* Ca2Pt2GeP (space group P4mm, No. 99): ML-DFT (r2SCAN) Im(ε) at 633 nm 13.2
* AgSn2GeAs4 (space group I-42m, No. 121): ML-r²SCAN+rVV10 Im(ε) at 633 nm 9.2
* Sr3Ir4Ag4 (space group I-43m): ML-DFT (r2SCAN) Im(ε) at 633 nm 19.7
* Sr6RhAg (space group C2/m, No. 12): ML-r²SCAN+rVV10 Im(ε) at 633 nm 7.8
* CaAg6Cu6 (space group Immm, No. 71): ML-DFT (r2SCAN) Im(ε) at 633 nm 7.0
* Y2NiV3 (space group P63/mmc, No. 194): ML-DFT (r2SCAN) Im(ε) at 633 nm 22.1
* CaCu2NbO (space group P6/mmm): ML-DFT (r2SCAN) Im(ε) at 633 nm 16.6
* PdV4W3 (space group P4/mmm, No. 123): ML-DFT (r2SCAN) Im(ε) at 633 nm 27.0